Estimated by a model fitted to DFT

Formula & Case & Functional & Remark & Transition level above valence band (+1/0) [eV] \\
\hline
wurtzite GaN & La_Ga-Ti_Ga pair & ML-predicted HSE06 & shallow levels aren't counted & 2.93 \\